amorphous antimony-tellurium-selenium (31 at.% Sb, 16 at.% Te and 53 at.% Se) / ML-r2SCAN+rVV10 (remark: a learned potential made the glass) / Young's modulus 19.9 GPa
amorphous cobalt-titanium-boron (88 at.% Co, 4 at.% Ti and 8 at.% B) / ML-r²SCAN (remark: a learned potential made the glass; the modulus is about 15% above a fully relaxed glass's) / Young's modulus 159 GPa
amorphous Al14.4Ge11.7Ta8.2O65.6 / ML-r2SCAN+rVV10 (remark: a learned potential made the glass) / Young's modulus 93 GPa
amorphous copper-tungsten-tantalum (57 at.% Cu, 36 at.% W and 7 at.% Ta) / ML-r²SCAN (remark: a learned potential made the glass; the modulus is about 15% above a fully relaxed glass's) / Young's modulus 140 GPa
amorphous germanium-antimony-selenium (16 at.% Ge, 25 at.% Sb and 59 at.% Se) / ML-r2SCAN+rVV10 (remark: a learned potential made the glass) / Young's modulus 18.8 GPa
amorphous Mg23.5Ti17.7O58.8 / ML-r2SCAN+rVV10 (remark: a learned potential made the glass) / Young's modulus 124 GPa
amorphous La60Al40 oxide / ML-r2SCAN+rVV10 (remark: a learned potential made the glass) / Young's modulus 88 GPa
amorphous Al26Hf7.8Nb3.3O62.9 / ML-r2SCAN+rVV10 (remark: a learned potential made the glass) / Young's modulus 152 GPa